Surrogate-model predictions

Calculations on the cubic scandium antimonide (100)/tetragonal Mo3B2(201) interface with ML-estimated r²SCAN+rVV10 yield a work of interfacial separation of 2.24 J m-2.